Surrogate-model predictions

We ran surrogate r2SCAN+rVV10 on a film of hexagonal WN(0001) on hexagonal V2AlC(0001) and found that its work of separation per unit area is 7.25 J m⁻².

When a film of cubic GaN(100) on hexagonal BeO(11-20) is calculated with surrogate r2SCAN+rVV10, the work of separation per unit area is 2.76 J m⁻².

When a film of cubic LuRh2(110) on cubic LaRu2(100) is calculated with surrogate r2SCAN+rVV10, the work of separation per unit area is 3.82 J m⁻².

We ran surrogate r2SCAN+rVV10 on a film of β-PbF2(110) on spinel MgSc2S4(110) and found that its work of separation per unit area is 0.86 J m⁻².

When Fd-3m HfW2(110) on R-3c Cr2O3(01-12) is calculated with surrogate r2SCAN+rVV10 (remark: this method failed a lab check: work of separation), the work of separation per unit area is 3.2 J m⁻².

We ran surrogate r2SCAN+rVV10 on a film of β-Mo2N(101) on cubic Xe(110) (remark: this method failed a lab check: work of separation) and found that its work of separation per unit area is 0.33 J m⁻².

We ran surrogate r2SCAN+rVV10 on a film of orthorhombic Pt2Ge3(100) on cubic CoSi(110) and found that its work of separation per unit area is 3.19 J m⁻².

When Fd-3m LaRh2(100) on R-3 La4Ti3O12(10-14) is calculated with surrogate r2SCAN+rVV10 (remark: this method failed a lab check: work of separation), the work of separation per unit area is 1.89 J m⁻².

When a film of orthorhombic Nb2B3(111) on WC-type MoP(10-10) is calculated with surrogate r2SCAN+rVV10, the work of separation per unit area is 2.97 J m⁻².

When a film of hexagonal AlN(0001)A on cubic CoO(100) is calculated with surrogate r2SCAN+rVV10, the work of separation per unit area is 1.98 J m⁻².

When the Ga(010)–YF3(010) interface is calculated with surrogate r2SCAN+rVV10 (remark: this method failed a lab check: a work of adhesion's change between two substrates), the interface separation energy is 0.25 J m⁻².

We ran surrogate r2SCAN+rVV10 on the Ce(111)–W-ended WC(0001) interface (remark: this method has passed no lab check, and failed one on pairs that react) and found that its interface separation energy is 3.58 J m⁻².

When a film of body-centered tetragonal In(110) on CsCl-type TmTl(100) is calculated with surrogate r2SCAN+rVV10, the work of separation per unit area is 2.12 J m⁻².

When a film of trigonal PtSe2(0001) on hexagonal CaAgAs(10-10) is calculated with surrogate r2SCAN+rVV10 (remark: this method failed a lab check: work of separation), the work of separation per unit area is 0.79 J m⁻².

When a film of cubic Co2MnSi(110) on trigonal MgO2H2(0001) is calculated with surrogate r2SCAN+rVV10 (remark: this method failed a lab check: work of separation), the work of separation per unit area is 0.42 J m⁻².

When a film of zinc-blende ZnTe(110) on hexagonal BN(0001) is calculated with surrogate r2SCAN+rVV10, the work of separation per unit area is 0.23 J m⁻².

We ran surrogate r2SCAN+rVV10 on a film of orthorhombic BaCO3(101) on cubic GaP(100) and found that its work of separation per unit area is 0.76 J m⁻².

When a film of hexagonal Tc(10-10) on tetragonal AgAlSe2(110) is calculated with surrogate r2SCAN+rVV10 (remark: this method failed a lab check: work of separation), the work of separation per unit area is 2.15 J m⁻².

We ran surrogate r2SCAN+rVV10 on a film of cubic CoAl(110) on hexagonal InGaO3(0001) (remark: this method failed a lab check: work of separation) and found that its work of separation per unit area is 2.19 J m⁻².

When a film of cubic ScPd3(100) on tetragonal Sn(110) is calculated with surrogate r2SCAN+rVV10, the work of separation per unit area is 2.92 J m⁻².

When a film of orthorhombic W2C(111) on tetragonal MoSi2(001) is calculated with surrogate r2SCAN+rVV10, the work of separation per unit area is 4.22 J m⁻².

When a film of bcc V(100) on rhombohedral CaSnF6(01-12) is calculated with surrogate r2SCAN+rVV10 (remark: this method failed a lab check: work of separation), the work of separation per unit area is 2.88 J m⁻².

When a film of orthorhombic ZrSi(111) on rock-salt ThP(100) is calculated with surrogate r2SCAN+rVV10, the work of separation per unit area is 1.81 J m⁻².

We ran surrogate r2SCAN+rVV10 on a film of oP10-CrB4(001) on β-Mo2N(101) and found that its work of separation per unit area is 5.69 J m⁻².

When a film of hexagonal AuSn(10-10) on hexagonal WC(10-11) is calculated with surrogate r2SCAN+rVV10, the work of separation per unit area is 2.45 J m⁻².

When a film of antiperovskite Ti3AlN(100) on hexagonal LaSeF(10-10) is calculated with surrogate r2SCAN+rVV10 (remark: this method failed a lab check: work of separation), the work of separation per unit area is 0.96 J m⁻².

When a film of monoclinic Ta2O5(100) on rhombohedral Sb2Te2Se(0001) is calculated with surrogate r2SCAN+rVV10, the work of separation per unit area is 0.3 J m⁻².

We ran surrogate r2SCAN+rVV10 on a film of orthorhombic ScGe2(010) on scheelite-type CaZnF4(001) (remark: this method failed a lab check: work of separation) and found that its work of separation per unit area is 1.39 J m⁻².

We ran surrogate r2SCAN+rVV10 on a film of monoclinic Ga2O3(100) on spinel ZnRh2O4(100) and found that its work of separation per unit area is 1.37 J m⁻².

We ran surrogate r2SCAN+rVV10 on a film of tetragonal TiAl(101) on α-CdP2(010) (remark: this method failed a lab check: work of separation) and found that its work of separation per unit area is 1.79 J m⁻².

When a film of rhombohedral Bi(01-12) on WC-type ZrTe(11-20) is calculated with surrogate r2SCAN+rVV10, the work of separation per unit area is 1.18 J m⁻².

When the W(110)–HfN(001) interface is calculated with surrogate r2SCAN+rVV10 (remark: this method has passed no lab check, and failed one on pairs that react), the interface separation energy is 3.83 J m⁻².